PtGe₂ in contact with AlGaN₂(101̄0) / ML-DFT (r2SCAN) / interfacial energy: 1.62 J/m²
Nb3Sn on CdS(10-10) / ML-DFT (r2SCAN) / interfacial energy: 0.33 J/m²
Ca₅Ge₃ in contact with AlN(0001̄) / ML-DFT (r2SCAN) / interfacial energy: 1.60 J/m²
TaNi3 on GaP(001) / ML-DFT (r2SCAN) / interfacial energy: 0.86 J/m²
AuSn in contact with CdZnTe₂(001) / ML-DFT (r2SCAN) / interfacial energy: 0.53 J/m²
YS in contact with H-terminated diamond(110) / ML-DFT (r2SCAN) / interfacial energy: -0.25 J/m²
Nb3Ga on InAlAs2(001) / ML-DFT (r2SCAN) / interfacial energy: 0.42 J/m²
Zr₃Au in contact with BeTe(001) / ML-DFT (r2SCAN) / interfacial energy: 0.22 J/m²